Approximate values: calculated results with some random noise added.

Using approximate HSE06, we find that the metastable trap level Et − Ev (+1/0) for the Sn–S complex (Sn_Zn–S_O) in zincite (ZnO) is 2.07 eV.
The trap level Et − Ev (0/−1) that approximate PBE0 assigns to O on N's site next to Sc on Al's site in wurtzite AlN (P63mc) is about 4.9 eV.
The approximate r²SCAN number for the segregation energy from bulk GaN of Be replacing Ga or In at the interface of In0.25Ga0.75N grown on GaN(0001) (2.85×10¹⁴ cm⁻²) is -0.25 eV.
Turning to VFeSb (110) on a HgCdTe2 (100) [zincblende (110)] substrate, the approximate r2SCAN+rVV10 with HSE06 band edges Ec(VFeSb) - Ec(HgCdTe2) amounts to 0.71 eV.
In approximate HSE06, the E_mig along [0 0 1] associated with Sn_i migration in orthorhombic Si2N2O (neutral) is about 1.13 eV.
Approximate HSE06 puts the trap level Et − Ev (+1/−1) for Al on Ge's site next to Al on Ge's site in α-quartz GeO2 (P3121) (remark: the host may rearrange around Al_Ge–Al_Ge(+1); a lower state of Al_Ge–Al_Ge(+1) may be missing) at 1.62 eV.
The metastable trap level Et − Ev (0/−1) that approximate r²SCAN assigns to interstitial H next to interstitial O in cubic Y2O3 (Ia-3) is about 0.7 eV.
